According to ML-r2SCAN meta-GGA, Ca6Cr2MoO21 in P63/m has a saturation magnetization of 0.011 T.
According to ML-r²SCAN+rVV10, monoclinic V6GeTe3Se2 in #12 has a v_l of 4.04 km/s.
At the ML-r2SCAN meta-GGA level, orthorhombic Na2TeO4 in #70 shows a ΔE(VB1–VB2) of 0.002 eV.
At the ML-r2SCAN meta-GGA level, tetragonal Zr3Sc6AlCu9Au5 in #99 shows an average sound velocity of 2.52 km/s.
According to ML-r2SCAN meta-GGA, tetragonal Ta5NbRh2 in #115 has a D(E_F) with spin-orbit interaction of 0.399 per eV per atom.
At the ML-r2SCAN meta-GGA level, hexagonal Mn4GaGeC2 in #187 shows a largest sphere-integrated spin magnetisation of 2.38 μ_B.
According to ML-r²SCAN+U, rhombohedral Sr3Ni6As4P2O24 in #148 has a largest sphere-integrated spin magnetisation of 1.69 μ_B.
According to ML-r2SCAN meta-GGA, tetragonal La2Er3Ge15Rh5 in #139 has a 66 component of the elastic stiffness tensor in Voigt notation of 53.8 GPa.
At the ML-r2SCAN meta-GGA level, orthorhombic MgCu5Hg6 in #71 shows a L* value of 85.6.
At the ML-r2SCAN meta-GGA level, tetragonal Pt5Co2Pd in #140 shows a total DOS at the Fermi energy of 0.83 per eV per atom.
According to ML-r2SCAN meta-GGA, orthorhombic YZrAu6 in #25 has an elastic modulus of 109 GPa.
According to ML-r2SCAN meta-GGA, NiZr2S4 in Cm (at 300 K) has a C_v-weighted anharmonic phonon linewidth as % of frequency of 1.15.
At the ML-r2SCAN meta-GGA level, cubic Co3PbC in #221 shows a vibrational free energy at 50 K of 44.2 meV/atom.
At the ML-r2SCAN meta-GGA level, tetragonal Sc5PdCu4 in #123 shows a cohesion energy of 4.39 eV/atom.
According to ML-r²SCAN+rVV10 and r²SCAN, tetragonal LiCd2AlTe4 in #121 has a maximum longitudinal piezoelectric stress coefficient of 0.11 C/m2.
According to ML-r2SCAN meta-GGA, cubic NaCu3TiSe4 in #215 has a minimum lattice thermal conductivity of 0.543 W/m·K.